Predictions of a model fitted to DFT for real and hypothetical materials

crystal  symmetry  method  result
orthorhombic Rb6SiGe2Se9  Cmcm  ML-hybrid DFT (HSE06)  ε_∞ 3.99
monoclinic Cd3PI2Cl  Pm  ML-r2SCAN+rVV10 and HSE06  ε_∞ 4.81
CdZn2Si3As6  Fdd2  ML-DFT (r2SCAN)  electronic contribution to the dielectric constant from r2SCAN 11.3
monoclinic HfS2O8  C2/c  ML-hybrid DFT (HSE06)  ε_∞ 2.81
orthorhombic Al2NCl3  Ibam  ML-r2SCAN+U and HSE06  ε_∞ 2.87
rhombohedral ZnAuF6  R-3  ML-hybrid DFT (HSE06)  ε_∞ 3.33
monoclinic SrSi4Te5Rh2Se7  P21/c  ML-hybrid DFT (HSE06)  ε_∞ 8.3
monoclinic MgBe2H6  P21  ML-DFT (r2SCAN)  electronic contribution to the dielectric constant from r2SCAN 3.06